Surrogate-model predictions

## hexagonal LaCu2(10-11) grown on orthorhombic SnS(100)
ML-estimated r2SCAN+rVV10 results
remark: this method failed a lab check: work of separation
work of separation: 1.24 J/m²

## Pm-3m ScRh3(100) on P63/mmc Ti(0001)
ML-estimated r2SCAN+rVV10 results
work of separation: 6.26 J/m²

## cubic Laves phase PrPt2(110) grown on cubic ZrRh3(110)
ML-estimated r2SCAN+rVV10 results
work of separation: 4.22 J/m²

## L10 MnPt(110) grown on bcc Mo(110)
ML-estimated r2SCAN+rVV10 results
work of separation: 4.37 J/m²

## orthorhombic CsO(010) grown on cubic ZnS(110)
ML-estimated r2SCAN+rVV10 results
work of separation: 0.36 J/m²

## cubic Ge(111) grown on CaFe2O4-type SrY2O4(101)
ML-estimated r2SCAN+rVV10 results
work of separation: 1.33 J/m²

## α-GaGeTe(0001) grown on trigonal SrZn2P2(0001)
ML-estimated r2SCAN+rVV10 results
work of separation: 0.5 J/m²

## I-42d CuGaSe2(101) on Fm-3m Li2S(110)
ML-estimated r2SCAN+rVV10 results
work of separation: 0.51 J/m²

## Cu3Au(111) on top of HfSiO4(100) (zircon structure)
ML-estimated r2SCAN+rVV10 results
remark: this method failed a lab check: a work of adhesion's change between two substrates
work of separation: 0.77 J/m²

## Ni(001) on Si-ended La2SiO5(010) (X1 oxyorthosilicate structure)
ML-estimated r2SCAN+rVV10 results
remark: this method failed a lab check: a work of adhesion's change between two substrates
work of separation: 1.18 J/m²

## orthorhombic Ag3Sn(001) grown on trigonal SrMg2N2(0001)
ML-estimated r2SCAN+rVV10 results
remark: this method failed a lab check: work of separation
work of separation: 1.13 J/m²

## Fd-3m SrPd2(111) on Cmcm LaRh(010)
ML-estimated r2SCAN+rVV10 results
work of separation: 1.65 J/m²

## rhombohedral LiPb(11-20) grown on tetragonal CuAlS2(101)
ML-estimated r2SCAN+rVV10 results
remark: this method failed a lab check: work of separation
work of separation: 0.84 J/m²

## orthorhombic ZrPtGe(001) grown on cubic CeO2(111)
ML-estimated r2SCAN+rVV10 results
remark: this method failed a lab check: work of separation
work of separation: 2.15 J/m²

## tetragonal VNi3(112) grown on rocksaline MgMoN2(0001)
ML-estimated r2SCAN+rVV10 results
remark: this method failed a lab check: work of separation
work of separation: 2.6 J/m²

## monoclinic Lu2WO6(001) grown on cubic LiBr(110)
ML-estimated r2SCAN+rVV10 results
work of separation: 1.14 J/m²

## cubic Laves phase NdPt2(110) grown on trigonal BeF2(10-11)
ML-estimated r2SCAN+rVV10 results
remark: this method failed a lab check: work of separation
work of separation: 1.09 J/m²

## marcasite-type OsSb2(101) grown on hexagonal InGaO3(10-12)
ML-estimated r2SCAN+rVV10 results
work of separation: 1.54 J/m²

## cubic NaBr(100) grown on trigonal BaMg2Sb2(0001)
ML-estimated r2SCAN+rVV10 results
work of separation: 0.43 J/m²

## monazite-type LaVO4(011) grown on tetragonal Cu2ZnGeSe4(101)
ML-estimated r2SCAN+rVV10 results
work of separation: 0.6 J/m²

## I4/mcm Zr2Ni(101) on Fm-3m CdF2(111)
ML-estimated r2SCAN+rVV10 results
remark: this method failed a lab check: work of separation
work of separation: 2.54 J/m²

## Ta(110) on MgWO4(−111) (wolframite structure)
ML-estimated r2SCAN+rVV10 results
remark: this method failed a lab check: a work of adhesion's change between two substrates
work of separation: 2.22 J/m²

## Pm-3m TaIr3(100) on Pm-3m Cu3Au(111)
ML-estimated r2SCAN+rVV10 results
work of separation: 4.06 J/m²

## tetragonal TaP(001) grown on γ′-Cu3Al(001)
ML-estimated r2SCAN+rVV10 results
work of separation: 4.2 J/m²